# Estimates from a network trained on simulations for real and hypothetical materials (not calculations)

[ML-r2SCAN meta-GGA] largely disordered TcZr gate electrode on a-Al2O3 (remark: a learned potential made the glass; this method failed a lab check): effective work function = 3.68 eV
[ML-r2SCAN meta-GGA] Mg3Pd2Sn2 in C2/m: estimated band gap = 0.00 eV
[ML-r2SCAN meta-GGA] VCoRhPd in Pmmm: formation energy = -0.20 eV per atom
[ML-r²SCAN+rVV10 with HSE06 band edges] P-3m1 TiSe2(0001) on Pnnm FeP2(101) (remark: this method failed a lab check): electron barrier = 0.75 eV
[ML-r2SCAN meta-GGA] ZrHf2Fe3 in P4/mmm, (103) face: work function = 4.28 eV
[ML-HSE06 + SOC] Si0.3125Ge0.6875/In0.25Al0.75As heterojunction on a (001) GaAs0.6875Sb0.3125 substrate (remark: this method failed a lab check): electron barrier from the first layer into the second = 0.49 eV
[ML-r²SCAN+rVV10] Mg20Te3SeS16 in Pmmm: shear modulus = 53 GPa
[ML-r²SCAN with HSE06's shift] amorphous Al50Hf41Y9 oxynitride with 34% N (remark: a learned potential made the glass; this method failed a lab check): estimated Tauc gap = 3.98 eV
[ML-r2SCAN meta-GGA] α-FeSi2 on 3C-SiC(001): interface energy = 2.02 J/m²
[ML-r2SCAN meta-GGA] PtMnGe in P-62m: shear modulus = 41.1 GPa
[ML-r2SCAN meta-GGA] Sc2TiN2 in P-3m1: bulk modulus = 147 GPa
[ML-r2SCAN meta-GGA] IrY gate electrode on a-Al2O3 (remark: a learned potential made the glass; this method failed a lab check): effective work function = 3.47 eV
[ML-r2SCAN meta-GGA] ordered Hf0.25Ti0.75Zn2 in P3m1: plasma frequency = 2.95 eV
[ML-r²SCAN+rVV10 with HSE06 band edges] P-3m1 PtSe2(0001) on P21/c ZrO2(110) (remark: this method failed a lab check): electron barrier = 3.28 eV
[ML-r2SCAN meta-GGA] Li2Yb(CO3)2F in C2/c: formation energy = -2.39 eV per atom
[ML-r2SCAN meta-GGA] Li2AgSb in F-43m: estimated band gap = 0.71 eV
[ML-r2SCAN meta-GGA] YAu2Pb2 in P21/m: mean linear thermal expansion at 300 K = 16.9 ppm/K
[ML-r²SCAN+rVV10] single-layer bismuth telluride contacted by indium (001): unrelaxed work of separation = 0.42 J/m²
[ML-r²SCAN+rVV10] Ba6Ga2Cu2Pd9O28 in C2/m: bulk modulus = 104 GPa
[ML-r2SCAN meta-GGA] I6GeAsN2 in P42/mnm, neutral nitrogen vacancy defect, under nitrogen-rich conditions: formation energy = 0.89 eV
[ML-r2SCAN meta-GGA] K3Mg3Zn2F13 in C2/m: electronic permittivity by r2SCAN = 2.03
[ML-r²SCAN+rVV10] monolayer HfS2 on Ta(111): unrelaxed work of separation = 2.43 J/m²
[ML-r2SCAN meta-GGA] Gd2Mo2O9 in P21/c, (011) face: surface energy = 0.63 J/m²
[ML-r2SCAN meta-GGA] RhIn in Pm-3m, neutral indium vacancy defect, under indium-rich conditions: formation energy = 1.42 eV
[ML-HSE06 hybrid DFT] beryllium chloride (BeCl2) in Ibam, sulfur-on-chlorine substitution (remark: further charges may be stable): transition level above valence band (0/-1) = 3.56 eV
[ML-r²SCAN+rVV10] Ba2BiScS5 in P213: estimated band gap = 2.32 eV
[ML-r²SCAN+rVV10] two-layer ThNBr slab (remark: this method failed a lab check): work of separation = 0.368 J/m²
[ML-HSE06 + SOC] aluminum phosphide/Al0.6875Ga0.3125As heterojunction on a (110) GaAs substrate (remark: this method failed a lab check): electron barrier from the first layer into the second = 0.47 eV
[ML-r²SCAN+rVV10 with HSE06 band edges] hafnium silicate (100) deposited on magnesium oxide (100): valence offset (film less substrate) = -1.34 eV
[ML-r2SCAN meta-GGA] Rb2MnSe3 in Cmcm: bulk modulus = 19.5 GPa
[ML-r2SCAN meta-GGA] Tl5TaO5 in Cmc21: mean electron effective mass = 0.57 electron masses
[ML-r²SCAN with hybrid band edges] a-AlTaO4 in contact with indium arsenide (remark: a learned potential made the glass; this method failed a lab check): electron barrier = 3.11 eV